Surrogate-model predictions

According to ML-predicted r²SCAN+rVV10, SrTl (111) grown on YbSi2 (10-11) has a work of separation of 1.19 J/m².
According to ML-predicted r²SCAN+rVV10, LaZn (110) grown on Mg (0001) has a work of separation of 1.48 J/m².
At the ML-predicted r²SCAN+rVV10 level, Sr2SnS4 (100) grown on ZnO2H2 (001) shows a work of separation of 0.72 J/m².
At the ML-predicted r²SCAN+rVV10 level, Ga (100) grown on La3TaO7 (110) (remark: this method failed a lab check: work of separation) shows a work of separation of 1.16 J/m².
At the ML-predicted r²SCAN+rVV10 level, RuO2 (101) grown on Sr2Ru3O10 (100) shows a work of separation of 1.21 J/m².
At the ML-predicted r²SCAN+rVV10 level, ZrSi2 (021) grown on YB4 (100) shows a work of separation of 2.03 J/m².
According to ML-predicted r²SCAN+rVV10, PtSb (10-11) grown on ZrSi (111) has a work of separation of 2.51 J/m².
At the ML-predicted r²SCAN+rVV10 level, tetragonal ZrO2 (100) grown on PbS (110) shows a work of separation of 0.74 J/m².
According to ML-predicted r²SCAN+rVV10, Fm-3m AcH2(110) on Pm-3m LiTl(110) has a work of separation of 1.04 J/m².
At the ML-predicted r²SCAN+rVV10 level, RuB2 (110) grown on WO3 (001) (remark: this method failed a lab check: work of separation) shows a work of separation of 1.23 J/m².
At the ML-predicted r²SCAN+rVV10 level, Ca (100) grown on NiAl (110) shows a work of separation of 1.85 J/m².
At the ML-predicted r²SCAN+rVV10 level, TaAs (103) grown on SrTe (100) (remark: this method failed a lab check: work of separation) shows a work of separation of 0.46 J/m².
According to ML-predicted r²SCAN+rVV10, Ta5Ge3 (101) grown on AgCoO2 (0001) (remark: this method failed a lab check: work of separation) has a work of separation of 2.66 J/m².
At the ML-predicted r²SCAN+rVV10 level, the GeO2 (101) (rutile type)/Al (111) interface (remark: this method failed a lab check: a work of adhesion's change between two substrates) shows a work of separation of 2.35 J/m².
At the ML-predicted r²SCAN+rVV10 level, Ge2ON2 (110) grown on rhombohedral Ga2O3 (01-12) shows a work of separation of 2.65 J/m².
At the ML-predicted r²SCAN+rVV10 level, hexagonal Co (10-11) grown on Ru (10-11) shows a work of separation of 5.03 J/m².
At the ML-predicted r²SCAN+rVV10 level, TaRu (110) grown on hexagonal MoS2 (0001) (remark: this method failed a lab check: work of separation) shows a work of separation of 1.78 J/m².
According to ML-predicted r²SCAN+rVV10, Pm-3m VIr3(100) on Pna21 CdP2(100) (remark: this method failed a lab check: work of separation) has a work of separation of 2.99 J/m².
At the ML-predicted r²SCAN+rVV10 level, Cmcm NiB(111) on P-6m2 WC(10-11) shows a work of separation of 4.38 J/m².
According to ML-predicted r²SCAN+rVV10, AlSb (111)B grown on ZnTiO3 (0001) has a work of separation of 1.62 J/m².
At the ML-predicted r²SCAN+rVV10 level, R-3m RbLuS2(0001) on I4/mmm Ba2ZnN2(110) shows a work of separation of 0.19 J/m².
At the ML-predicted r²SCAN+rVV10 level, P63/mmc Ti2GaN(0001) on P4/mmm NbRu(110) shows a work of separation of 5.2 J/m².
At the ML-predicted r²SCAN+rVV10 level, YPt3 (111) grown on Y2C (0001) shows a work of separation of 3.53 J/m².
According to ML-predicted r²SCAN+rVV10, Pnnm CrB4(101) on R-3m NaTmS2(10-14) (remark: this method failed a lab check: work of separation) has a work of separation of 1.25 J/m².
According to ML-predicted r²SCAN+rVV10, Zr5Ge3 (10-10) grown on fcc Co (110) has a work of separation of 3.82 J/m².
According to ML-predicted r²SCAN+rVV10, Hf (10-11) grown on Pd (100) has a work of separation of 5.6 J/m².
At the ML-predicted r²SCAN+rVV10 level, Sc(0001) on Sn-ended SrSnO3(010) (orthorhombic perovskite structure) (remark: this method failed a lab check: a work of adhesion's change between two substrates) shows a work of separation of 5.75 J/m².
According to ML-predicted r²SCAN+rVV10, the CuAl2-type Ni2B (101)/Cd (0001) interface (remark: this method has passed no lab check, and failed one on pairs that react) has a work of separation of 2.48 J/m².
According to ML-predicted r²SCAN+rVV10, Cu (111) grown on Hf3AlN (001) has a work of separation of 3.36 J/m².
At the ML-predicted r²SCAN+rVV10 level, YGa2 (11-20) grown on SrMg (100) shows a work of separation of 2.03 J/m².
According to ML-predicted r²SCAN+rVV10, Ti3InN (100) grown on Sr2Ta2O7 (010) (remark: this method failed a lab check: work of separation) has a work of separation of 1.5 J/m².
At the ML-predicted r²SCAN+rVV10 level, Cr (110) grown on Na (110) shows a work of separation of 1.47 J/m².